Surrogate-model predictions

* α-aluminum(III) oxide [R-3c], pair made of substitutional fluorine on the oxygen site and interstitial potassium: estimated hybrid DFT (HSE06) binding energy (positive = bound) for E_F at the VBM -0.34 eV
* 4H-carborundum, migration of the Mn_{Si}–V_{Si} pair, charge state -1: surrogate DFT (r2SCAN) migration barrier 4.21 eV
* monoclinic hafnium(IV) oxide, pair made of substitutional bromine on the oxygen site and interstitial cobalt: ML-estimated hybrid DFT (HSE06) (remark: shallow levels aren't counted) (+3/+2) level relative to the valence band maximum 2.49 eV
* diamond cubic Si [Fd-3m], vacancy of Si next to interstitial Cu: ML-hybrid DFT (HSE06) binding energy (positive = bound) for V_{Si}^{-1} + Cu_{i}^{+1} ⇌ (V_{Si}–Cu_{i})^{0} 1.69 eV
* diamond-cubic germanium [Fd-3m], pair made of gold at a substitutional site and interstitial lithium: ML-estimated hybrid DFT (HSE06) (remark: shallow levels aren't counted) (−1/−2) level relative to the valence band maximum 0.73 eV
* wurtzite AlN [P63mc], B on Al's site next to La on Al's site: estimated hybrid DFT (HSE06) binding energy (positive = bound) for neutral defects 0.59 eV
* quartz (silicon(IV) oxide) [P3_221], pair made of substitutional fluorine on the oxygen site and substitutional phosphorus on the oxygen site: ML-estimated hybrid DFT (HSE06) binding energy (positive = bound) for F_{O}^{+1} + P_{O}^{0} ⇌ (F_{O}–P_{O})^{+1} 0.97 eV
* monoclinic zirconium(IV) oxide, pair made of interstitial chlorine and interstitial sodium: ML-hybrid DFT (HSE06) (remark: shallow levels aren't counted) (+3/+2) level relative to the valence band maximum 0.31 eV